Surrogate-model predictions

Calculations on the Al-Sc pair (Al$_\text{C}$–Sc$_\text{Si}$) in 4H-SiC with ML-estimated HSE06 hybrid DFT yield an E$_{bind}$ (positive if bound) for Al$_\text{C}^{2+}$ + Sc$_\text{Si}^{0}$ + h⁺ -> (Al$_\text{C}$–Sc$_\text{Si}$)$^{3+}$ of 1.83 eV.

With surrogate r2SCAN meta-GGA, we obtain for Y hopping between interstitial positions in TiO$_2$ (P4$_2$/mnm, #136) (rutile, q=+3) a migration barrier of 1.41 eV.

With estimated HSE06 hybrid DFT, we obtain for Se on O's site next to interstitial K in monoclinic ZrO2 (P21/c) (remark: shallow levels aren't counted) a (+/-) defect level above the top of the valence band of 5.01 eV.

Calculations on the Be-N pair (Be$_\text{i}$–N$_\text{i}$) in Ge with estimated HSE06 hybrid DFT yield an E$_{bind}$ (positive if bound) for Be$_\text{i}^{+}$ + N$_\text{i}^{0}$ -> (Be$_\text{i}$–N$_\text{i}$)$^{+}$ of 2.06 eV.

Calculations on the N-Cl pair (N$_\text{O}$–Cl$_\text{i}$) in monoclinic Ga$_2$O$_3$ with estimated HSE06 hybrid DFT (remark: shallow levels aren't counted) yield a (4+/2+) defect level above the top of the valence band of 0.67 eV.

With ML-HSE06 hybrid DFT, we obtain for the Ge-K pair (Ge$_\text{C}$–K$_\text{i}$) in cubic diamond (C) an E$_{bind}$ (positive if bound) for neutral defects of -0.18 eV.

With surrogate HSE06 hybrid DFT, we obtain for the B-Ni pair (B$_\text{Ga}$–Ni$_\text{i}$) in GaN an E$_{bind}$ (positive if bound) for neutral defects of 0.75 eV.

With surrogate HSE06 hybrid DFT, we obtain for Sc migration by the interstitial mechanism in HfSiO4 (I41/amd) (zircon-type, charge +3) a migration barrier of 0.89 eV.

Calculations on the Y-Be pair (Y$_\text{Zr}$–Be$_\text{i}$) in ordered Hf$_{0.5}$Zr$_{0.5}$O$_2$ (Pc, #7) (chemically ordered alloy) with ML-HSE06 hybrid DFT yield an E$_{bind}$ (positive if bound) for Fermi level at the host's own trapped hole's level of 0.14 eV.

With ML-estimated HSE06 hybrid DFT, we obtain for the Hf-H pair (Hf$_\text{Zn}$–H$_\text{i}$) in zinc-blende ZnS (F$\bar{4}$3m, #216) an E$_{bind}$ (positive if bound) for n-type limit, E$_F$ = E$_c$ of 0.38 eV.

Calculations on the Fe-H pair (Fe$_\text{i}$–H$_\text{i}$) in AlN with estimated HSE06 hybrid DFT yield an E$_{bind}$ (positive if bound) for neutral defects of 2.29 eV.

Calculations on the Mo-Y pair (Mo$_\text{Ti}$–Y$_\text{Sr}$) in tetragonal SrTiO$_3$ with ML-HSE06 hybrid DFT yield an E$_{bind}$ (positive if bound) for Mo$_\text{Ti}^{2+}$ + Y$_\text{Sr}^{+}$ -> (Mo$_\text{Ti}$–Y$_\text{Sr}$)$^{3+}$ of -0.11 eV.

With ML-HSE06 hybrid DFT, we obtain for the P-Ni pair (P$_\text{Te}$–Ni$_\text{i}$) in ZnTe an E$_{bind}$ (positive if bound) for p-type limit, E$_F$ = E$_v$ of 0.93 eV.

Calculations on the Se-Si pair (Se$_\text{O}$–Si$_\text{Y}$) in cubic Y$_2$O$_3$ with estimated HSE06 hybrid DFT yield an E$_{bind}$ (positive if bound) for E$_F$ = E$_v$ + E$_g$/2 of 1.34 eV.

With estimated HSE06 hybrid DFT, we obtain for La on Ga's site next to Sn on Ga's site in zinc-blende GaAs (F-43m) an E$_{bind}$ (positive if bound) for n-type limit, E$_F$ = E$_c$ of -0.01 eV.

With ML-HSE06 hybrid DFT, we obtain for Sr on La's site next to interstitial Cr in hexagonal La2O3 (P-3m1) an E$_{bind}$ (positive if bound) for Sr$_\text{La}^{-}$ + Cr$_\text{i}^{2+}$ -> (Sr$_\text{La}$–Cr$_\text{i}$)$^{+}$ of 0.56 eV.

Calculations on v$_\text{Ta}$-mediated S$_\text{Ta}$ diffusion in TaN (P$\bar{6}$m2, #187) (WC-type) with surrogate r2SCAN meta-GGA yield a migration barrier of 3.86 eV.

With surrogate HSE06 hybrid DFT, we obtain for the As-F pair (As$_\text{P}$–F$_\text{P}$) in GaP an E$_{bind}$ (positive if bound) for As$_\text{P}^{0}$ + F$_\text{P}^{2+}$ -> (As$_\text{P}$–F$_\text{P}$)$^{2+}$ of 0.13 eV.

Calculations on v$_\text{W}$-mediated H$_\text{W}$ diffusion in W with ML-r2SCAN meta-GGA yield a migration barrier of 1.28 eV.

With surrogate HSE06 hybrid DFT, we obtain for the Ag-Mg pair (Ag$_\text{In}$–Mg$_\text{Ga}$) in CuAu-I ordered In$_{0.5}$Ga$_{0.5}$As (chemically ordered alloy) an E$_{bind}$ (positive if bound) for neutral defects of 0.16 eV.

With ML-predicted HSE06 hybrid DFT, we obtain for the Pd-Cr pair (Pd$_\text{Si}$–Cr$_\text{i}$) in Si (remark: shallow levels aren't counted) a (+/0) defect level above the top of the valence band of 0.36 eV.

With ML-HSE06 hybrid DFT, we obtain for the P-W pair (P$_\text{Hf}$–W$_\text{Hf}$) in monoclinic HfO$_2$ (P2$_1$/c, #14) an E$_{bind}$ (positive if bound) for neutral defects of 0.4 eV.

With ML-predicted HSE06 hybrid DFT, we obtain for the Sn-Y pair (Sn$_\text{B}$–Y$_\text{B}$) in c-BN an E$_{bind}$ (positive if bound) for neutral defects of 0.29 eV.

Calculations on the B-Nb pair (B$_\text{Al}$–Nb$_\text{Al}$) in rhombohedral perovskite LaAlO$_3$ with estimated HSE06 hybrid DFT yield an E$_{bind}$ (positive if bound) for p-type limit, E$_F$ = E$_v$ of -0.21 eV.